Machine-learning estimates, not calculations

## α-quartz SiO2 in P3221, Be on Si's site next to Sn on Si's site
surrogate HSE06 results
association energy (positive means attraction) for neutral pair from neutral constituents: 0.82 eV